Estimates for ideal, clean interfaces

crystal  theory  remark  work of separation [J/m²]
SrMg (100)/NbRu (110) junction  ML-estimated r2SCAN+rVV10  -  2.66
TiSb₂ (112)/CaSc₂O₄ (100) junction  ML-estimated r2SCAN+rVV10  this method failed a lab check: work of separation  0.94
Zr₃Te (101)/Ti₃AlN (110) junction  ML-estimated r2SCAN+rVV10  -  3.02
Sr (101̄0)/TaSe₃ (102̄) junction  ML-estimated r2SCAN+rVV10  -  2.03
Al-ended aluminium diboride-structured AlB₂ (0001) covered by Pd (111)  ML-estimated r2SCAN+rVV10  this method has passed no lab check, and failed one on pairs that react  4.88
PrMg (110)/CoSn₂ (100) junction  ML-estimated r2SCAN+rVV10  -  2.06
Sc₂C (0001)/CaMg₂As₂ (0001) junction  ML-estimated r2SCAN+rVV10  this method failed a lab check: work of separation  1.36
Al-ended 211 MAX-structured V₂AlC (0001) covered by Y (0001)  ML-estimated r2SCAN+rVV10  this method has passed no lab check, and failed one on pairs that react  2.75
I4/mcm W5Si3(100) on P63/mmc Zr(10-10)  ML-estimated r2SCAN+rVV10  -  4.15
ScS (100)/RhSi (100) junction  ML-estimated r2SCAN+rVV10  -  1.7
hexagonal ZnS (101̄0) [4H polytype]/RbLaO₂ (0001) junction  ML-estimated r2SCAN+rVV10  -  0.28
Tc (101̄0)/Ta₄AlC₃ (0001) junction  ML-estimated r2SCAN+rVV10  -  5.4
BaO₂ (001)/Bi₂O₂Se (101) junction  ML-estimated r2SCAN+rVV10  -  0.43
Fm-3m Ac(110) on Pm-3m BaSnO3(110)  ML-estimated r2SCAN+rVV10  this method failed a lab check: work of separation  3.16
LaOS (110)/CuSbS₂ (001) junction  ML-estimated r2SCAN+rVV10  -  0.9
NbSi₂ (101̄1)/TaGe₂ (101̄1) junction  ML-estimated r2SCAN+rVV10  -  4.35